Machine-learning estimates, not calculations

surrogate HSE06 gives a complex of substitutional niobium on the zirconium sublattice and a N_i interstitial in monoclinic ZrO2 (space group P21/c) a binding energy, neutral complex from neutral partners of 1.77 eV.

ML-HSE06 gives substitutional C on the O site immediately neighbouring interstitial O in bixbyite In2O3 (space group Ia-3) a binding energy of the neutral pair of 3.83 eV.

estimated HSE06 gives Be on Hf's site next to I on O's site in monoclinic HfO2 (space group P21/c) (remark: shallow levels aren't counted) a +1/-1 ionization level above the VBM of 2.03 eV.

estimated HSE06 gives the first-neighbour pair formed by F at an interstitial site and the B-on-C substitution in 4H-SiC a fixed-charge binding energy (q = 0) of 1.9 eV.

ML-HSE06 gives As on Ga's site next to Ba on In's site in In0.5Ga0.5As, with In and Ga in alternate (001) planes (the real alloy is mostly random) a binding energy, neutral complex from neutral partners of 1.07 eV.

surrogate HSE06 predicts that substitutional Lu on the Y site next to one Ni atom in an interstitial position in cubic Y2O3 has a pair binding energy (Lu_Y(0) + Ni_i(+3) → Lu_Y–Ni_i(+3)) of 0.11 eV.

ML-estimated HSE06 gives Te on O's site next to Zr on Sc's site in cubic Sc2O3 (space group Ia-3) a binding energy for Te_O(0) + Zr_Sc(-1) → Te_O–Zr_Sc(-1) of 0.89 eV.

ML-HSE06 predicts that Ba on Ga's site next to Y on Ga's site in monoclinic Ga2O3 has a charge-conserving binding energy for Ba_Ga(+1) + Y_Ga(0) → Ba_Ga–Y_Ga(+1) of 0.28 eV.

ML-predicted HSE06 gives Si migration by the interstitial mechanism in GaP (space group F-43m) (zinc-blende, charge 0) a hopping barrier for long-range diffusion of 0.81 eV.

surrogate HSE06 gives the +1 state of diffusing Au interstitials in HfZrO4 (space group Pc) (ordered ferroelectric) a diffusion barrier of 1.29 eV.

surrogate HSE06 gives Ni interstitial in charge state +2 in ZnS (space group F-43m) (zinc-blende) a migration barrier of 0.75 eV.

surrogate HSE06 gives the nearest-neighbour configuration of an extra H atom between lattice sites and a single P atom replacing Mg in rock-salt MgO a pair binding energy for a Fermi level at the valence band's top of -0.57 eV.